## interface between crystalline MoAlN2 and amorphous SiO2
ML-r²SCAN results
remark: a learned potential made the glass
work per unit area to separate the interface without relaxation: 1.42 J/m²

## interface between MgCa and amorphous ZrO2
ML-r²SCAN results
remark: a learned potential made the glass
work per unit area to separate the interface without relaxation: 2.86 J/m²

## interface between crystalline V and amorphous HfSiO4
ML-r²SCAN results
remark: a learned potential made the glass
work per unit area to separate the interface without relaxation: 2.82 J/m²

## crystalline MoPbC2 on amorphous HfSiO4 with 2 O/nm² between them
ML-r²SCAN results
remark: a learned potential made the glass
work per unit area to separate the interface without relaxation: 1.22 J/m²

## Be3Ru on amorphous ZrO2
ML-r²SCAN results
remark: a learned potential made the glass
work per unit area to separate the interface without relaxation: 3.55 J/m²

## interface between Ti3Au and amorphous ZrO2, interfacial oxygen 4.5 nm⁻²
ML-r²SCAN results
remark: a learned potential made the glass
work per unit area to separate the interface without relaxation: 4.03 J/m²

## Cu3Ta on amorphous SiO2
ML-r²SCAN results
remark: a learned potential made the glass
work per unit area to separate the interface without relaxation: 0.57 J/m²

## interface between Ta3N and amorphous ZrO2
ML-r²SCAN results
remark: a learned potential made the glass
work per unit area to separate the interface without relaxation: 3.35 J/m²

## Rh on amorphous ZrO2 with 2 O/nm² between them
ML-r²SCAN results
remark: a learned potential made the glass
work per unit area to separate the interface without relaxation: 2.00 J/m²

## interface between crystalline TiC and amorphous ZrO2, interfacial oxygen 2 nm⁻²
ML-r²SCAN results
remark: a learned potential made the glass
work per unit area to separate the interface without relaxation: 4.61 J/m²

## CrTi on amorphous SiO2
ML-r²SCAN results
remark: a learned potential made the glass
work per unit area to separate the interface without relaxation: 2.94 J/m²

## interface between crystalline CuPt and amorphous HfSiO4, interfacial oxygen 4.5 nm⁻²
ML-r²SCAN results
remark: a learned potential made the glass
work per unit area to separate the interface without relaxation: 1.23 J/m²

## interface between Ti3Mn and amorphous Al2O3
ML-r²SCAN results
remark: a learned potential made the glass
work per unit area to separate the interface without relaxation: 3.69 J/m²

## Ca3W on amorphous SiO2
ML-r²SCAN results
remark: a learned potential made the glass
work per unit area to separate the interface without relaxation: 3.11 J/m²

## crystalline Ta3AlC4 on amorphous Al2O3 with 2 O/nm² between them
ML-r²SCAN results
remark: a learned potential made the glass
work per unit area to separate the interface without relaxation: 2.78 J/m²

## interface between AuHf and amorphous ZrO2
ML-r²SCAN results
remark: a learned potential made the glass
work per unit area to separate the interface without relaxation: 3.51 J/m²

## BaCo on amorphous ZrO2 with 7 O/nm² between them
ML-r²SCAN results
remark: a learned potential made the glass
work per unit area to separate the interface without relaxation: 2.74 J/m²

## interface between Ta3Ga and amorphous HfO2
ML-r²SCAN results
remark: a learned potential made the glass
work per unit area to separate the interface without relaxation: 2.15 J/m²

## interface between crystalline AuPt and amorphous Al2O3
ML-r²SCAN results
remark: a learned potential made the glass
work per unit area to separate the interface without relaxation: 0.84 J/m²

## interface between crystalline W3ZrC4 and amorphous ZrO2, interfacial oxygen 4.5 nm⁻²
ML-r²SCAN results
remark: a learned potential made the glass
work per unit area to separate the interface without relaxation: 3.39 J/m²

## interface between largely disordered AlIr and amorphous Al2O3
ML-r²SCAN results
remark: a learned potential made the glass
work per unit area to separate the interface without relaxation: 2.71 J/m²

## interface between FeW and amorphous HfO2, interfacial oxygen 7 nm⁻²
ML-r²SCAN results
remark: a learned potential made the glass
work per unit area to separate the interface without relaxation: 2.64 J/m²

## interface between largely disordered IrPb and amorphous Al2O3, interfacial oxygen 2 nm⁻²
ML-r²SCAN results
remark: a learned potential made the glass
work per unit area to separate the interface without relaxation: 1.17 J/m²

## interface between Bi3Hf and amorphous HfO2
ML-r²SCAN results
remark: a learned potential made the glass
work per unit area to separate the interface without relaxation: 1.04 J/m²

## interface between largely disordered BeV and amorphous Al2O3, interfacial oxygen 7 nm⁻²
ML-r²SCAN results
remark: a learned potential made the glass
work per unit area to separate the interface without relaxation: 2.00 J/m²

## BeSi on amorphous ZrO2
ML-r²SCAN results
remark: a learned potential made the glass
work per unit area to separate the interface without relaxation: 2.64 J/m²

## interface between crystalline TaNiC2 and amorphous HfSiO4, interfacial oxygen 4.5 nm⁻²
ML-r²SCAN results
remark: a learned potential made the glass
work per unit area to separate the interface without relaxation: 1.69 J/m²

## interface between largely disordered Be3Ni and amorphous ZrO2, interfacial oxygen 2 nm⁻²
ML-r²SCAN results
remark: a learned potential made the glass
work per unit area to separate the interface without relaxation: 3.91 J/m²

## interface between CaCo and amorphous ZrO2
ML-r²SCAN results
remark: a learned potential made the glass
work per unit area to separate the interface without relaxation: 2.83 J/m²

## interface between Si3Cu and amorphous Al2O3
ML-r²SCAN results
remark: a learned potential made the glass
work per unit area to separate the interface without relaxation: 1.61 J/m²

## interface between BiMn and amorphous HfO2, interfacial oxygen 2 nm⁻²
ML-r²SCAN results
remark: a learned potential made the glass
work per unit area to separate the interface without relaxation: 1.32 J/m²

## interface between crystalline MoTa and amorphous HfO2
ML-r²SCAN results
remark: a learned potential made the glass
work per unit area to separate the interface without relaxation: 2.89 J/m²